monolayer SnS2 on VSe2
functional: ML-r²SCAN+rVV10 with HSE06 band edges
remark: this method failed a lab check
electron barrier: 0.35 eV

monolayer Bi2Te3 on Os(0001)
functional: ML-r²SCAN+rVV10 with HSE06 band edges
remark: this method failed a lab check
electron barrier: -0.68 eV